Surrogate-model predictions for materials that may not exist (not simulated directly):

When CsNaS [P4/nmm, No. 129] is calculated with ML-r²SCAN+rVV10 shifted to the HSE06 gap, the refractive index at 589 nm (across c) is 1.99.
We ran ML-r²SCAN on Li4La3NbO10 [P1, No. 1] and found that its vibrational free energy (50 K) is 61.2 meV/atom.
When YTlTe3 [Ibca, No. 73] is calculated with ML-PBE0, of the electrons alone, at long wavelengths, the refractive index is 3.17.
We ran ML-r²SCAN on Y2PtSn [Fm-3m, No. 225] and found that its states at Fermi level is 0.413 per eV per atom.